At the ML-r²SCAN+rVV10 level, monoclinic C12H14CdN4O7S (Cc, #9) shows an estimated E_gap of 3.24 eV. At the ML-r²SCAN+U level, triclinic Cu2 Ni1 O6 Ta1 (P1, #1) shows an estimated E_gap of 0.39 eV. According to ML-r²SCAN+rVV10, rhombohedral As2 Rh1 Sb1 Te6 (R-3, #148) has an estimated E_gap of 0.31 eV. At the ML-r²SCAN+U+rVV10 level, orthorhombic Ga8 Hf3 O20 Ti1 (Cmcm, #63) shows an estimated E_gap of 3.47 eV. According to ML-DFT-r2SCAN, orthorhombic H3 K1 S2 (Cmc21, #36) has an estimated E_gap of 4.44 eV. According to ML-r²SCAN+U, monoclinic Ni2 O5 Sc2 (P2, #3) has an estimated E_gap of 3.41 eV. According to ML-DFT-r2SCAN, monoclinic Au1 B1 Ge29 Rh5 Si2 Zn26 (Pm, #6) has an estimated E_gap of 0.00 eV. According to ML-DFT-r2SCAN, orthorhombic Pd1 Ti5 Zn6 (Cmmm, #65) has an estimated E_gap of 0.00 eV.